Values estimated by a neural network for real and hypothetical materials:

Q: What does ML-r2SCAN with HSE06 band edges give for Rhᵢ in Ca₄Sb₆O₁₉ in I23 (in the growth that favours it most) (remark: further charges may be stable)?
A: The midgap formation energy is 0.88 eV.

Q: What does ML-r2SCAN with HSE06 band edges give for Cr_Sb in Sr₃Al₃Ge₂SbO₁₄ in P321 (in the growth that favours it most) (remark: further charges may be stable)?
A: The midgap formation energy is 0.85 eV.

Q: What does ML-r2SCAN with HSE06 band edges give for interstitial O in Cs4TiO4 in P21/c (in the growth that favours it most) (remark: further charges may be stable)?
A: The midgap formation energy is 0.94 eV.

Q: What does ML-r2SCAN with HSE06 band edges give for Hᵢ in Sr₂P₂S₆ in P2₁/c (in the growth that favours it most) (remark: further charges may be stable)?
A: The midgap formation energy is 1.79 eV.

Task: estimate the ML model of the study of a defect (r2SCAN, against HSE06's band edges, with one trapped carrier's self-interaction removed) result for O_S in ZnBe₂SeS₂ in Cmc2₁ (remark: further charges may be stable).
Answer: energy of formation of the defect with the Fermi energy at the gap centre, in the growth limit that favours it 1.72 eV

Task: estimate the ML-r2SCAN with HSE06 band edges result for Ge_P in MgP₂ in P2₁/c (in the growth that favours it most) (remark: further charges may be stable).
Answer: midgap formation energy 1.31 eV

Task: estimate the ML-r2SCAN with HSE06 band edges result for Te_S in silver aluminum sulfide in I4̄2d (in the growth that favours it most) (remark: further charges may be stable).
Answer: midgap formation energy 0.60 eV

Task: estimate the ML-r2SCAN with HSE06 band edges result for Na_Li in LiGaW₂O₈ in P2/c (in the growth that favours it most) (remark: further charges may be stable).
Answer: midgap formation energy 0.19 eV

Q: What does ML-r2SCAN with HSE06 band edges give for Hᵢ in Hf₃Be₄GeN₈ in P3̄1m (in the growth that favours it most) (remark: further charges may be stable)?
A: The midgap formation energy is 0.65 eV.

Q: What does ML-r2SCAN with HSE06 band edges give for Hᵢ in LaPS in Pnma (in the growth that favours it most) (remark: further charges may be stable)?
A: The midgap formation energy is 0.91 eV.

Task: estimate the ML-r2SCAN+rVV10 with HSE06 band edges result for Sn_Zn in Cs₂ZnSnTe₄ in I4̄ (in the growth that favours it most) (remark: further charges may be stable).
Answer: midgap formation energy 0.62 eV

Q: What does ML-r2SCAN with HSE06 band edges give for Y_Sc in Y₂ScAlO₆ in P2₁/c (in the growth that favours it most) (remark: further charges may be stable)?
A: The midgap formation energy is 0.78 eV.

Q: What does ML-r2SCAN+rVV10 with HSE06 band edges give for Hᵢ in KCu₂TaSe₄ in Ama2 (in the growth that favours it most) (remark: further charges may be stable)?
A: The midgap formation energy is 1.85 eV.

Task: estimate the ML model of the study of a defect (r2SCAN, against HSE06's band edges, with one trapped carrier's self-interaction removed) result for Clᵢ in In₃GaO₆ in R3̄ (remark: further charges may be stable).
Answer: energy of formation of the defect with the Fermi energy at the gap centre, in the growth limit that favours it 4.77 eV

Task: estimate the ML-r2SCAN+rVV10 with HSE06 band edges result for Srᵢ in SrLa₂SnN₄ in Cmcm (in the growth that favours it most) (remark: further charges may be stable).
Answer: midgap formation energy 2.44 eV

Task: estimate the ML-r2SCAN with HSE06 band edges result for Ti_Sc in scandium tantalate in P2/c (in the growth that favours it most) (remark: further charges may be stable).
Answer: midgap formation energy -0.93 eV

Q: What does ML-r2SCAN with HSE06 band edges give for Zr on Gd's site in GdTm2NbO8 in P-1 (in the growth that favours it most) (remark: further charges may be stable)?
A: The midgap formation energy is -0.23 eV.

Q: What does an ML model of the study of a defect (r2SCAN, against HSE06's band edges) give for Liᵢ in Ac₂MgGeO₆ in Cmc2₁ (remark: further charges may be stable)?
A: The energy of formation of the defect with the Fermi energy at the gap centre, in the growth limit that favours it is 0.41 eV.

Task: estimate the ML-r2SCAN+rVV10 with HSE06 band edges result for F_Se in MgZnSe₂ in R3m (in the growth that favours it most) (remark: further charges may be stable).
Answer: midgap formation energy 1.10 eV

Q: What does an ML model of the study of a defect (r2SCAN+rVV10, against HSE06's band edges) give for Hᵢ in TeSe₅ in C2 (remark: further charges may be stable)?
A: The energy of formation of the defect with the Fermi energy at the gap centre, in the growth limit that favours it is 1.57 eV.

Q: What does an ML model of the study of a defect (r2SCAN, against HSE06's band edges) give for As_Se in CuGaSeS in I2₁2₁2₁ (remark: further charges may be stable)?
A: The energy of formation of the defect with the Fermi energy at the gap centre, in the growth limit that favours it is 0.56 eV.

Q: What does an ML model of the study of a defect (r2SCAN+rVV10, against HSE06's band edges) give for Caᵢ in LaSiAs₃ in Pna2₁ (remark: further charges may be stable)?
A: The energy of formation of the defect with the Fermi energy at the gap centre, in the growth limit that favours it is 2.54 eV.

Q: What does an ML model of the study of a defect (r2SCAN, against HSE06's band edges) give for interstitial Na in RuSi in P213 (remark: further charges may be stable)?
A: The energy of formation of the defect with the Fermi energy at the gap centre, in the growth limit that favours it is 6.17 eV.

Task: estimate the ML-r2SCAN with HSE06 band edges result for La on Ca's site in Ca4Al2Si2O11 in C2 (in the growth that favours it most) (remark: further charges may be stable).
Answer: midgap formation energy -0.13 eV

Task: estimate the ML-r2SCAN+rVV10 with HSE06 band edges result for As_Se in Mg₂Cd₂Te₃Se in C2 (in the growth that favours it most) (remark: further charges may be stable).
Answer: midgap formation energy 0.67 eV

Task: estimate the ML-r2SCAN+rVV10 with HSE06 band edges result for P_Se in Na₂In₂SeS₃ in C2 (in the growth that favours it most) (remark: further charges may be stable).
Answer: midgap formation energy 1.43 eV

Task: estimate the ML-r2SCAN+rVV10 with HSE06 band edges result for In vacancy in Zn2InPTe2 in Imm2 (in the growth that favours it most) (remark: further charges may be stable).
Answer: midgap formation energy 2.09 eV

Q: What does ML-r2SCAN+rVV10 with HSE06 band edges give for Seᵢ in Cd₅SeS₄ in R3m (in the growth that favours it most) (remark: further charges may be stable)?
A: The midgap formation energy is 1.73 eV.

Q: What does ML-r2SCAN with HSE06 band edges give for S vacancy in Cu6SnWS8 in F-43m (in the growth that favours it most) (remark: further charges may be stable)?
A: The midgap formation energy is 1.27 eV.

Q: What does ML-r2SCAN with HSE06 band edges give for F_Se in iron diselenide in Pnnm (in the growth that favours it most) (remark: further charges may be stable)?
A: The midgap formation energy is 2.37 eV.

Q: What does an ML model of the study of a defect (r2SCAN, against HSE06's band edges, with one trapped carrier's self-interaction removed) give for Ge on Te's site in CdBeTe2 in I-42d (remark: further charges may be stable)?
A: The energy of formation of the defect with the Fermi energy at the gap centre, in the growth limit that favours it is 1.55 eV.

Q: What does ML-r2SCAN with HSE06 band edges give for Hᵢ in YBS₃O₁₂ in C2/c (in the growth that favours it most) (remark: further charges may be stable)?
A: The midgap formation energy is 1.72 eV.